Machine-learning estimates, not calculations

ML-HSE06 predicts that the Be_Hf-Ti_Hf associate in m-HfO2 (remark: shallow levels aren't counted) has a (2-/3-) CTL above the VBM of 4.26 eV.